# Output of a DFT surrogate for known or invented materials

At the ML-r²SCAN level, NdTm3Te6(30-1) surface (P21/m) (remark: 4f levels left out) shows an ionization energy of 5.44 eV.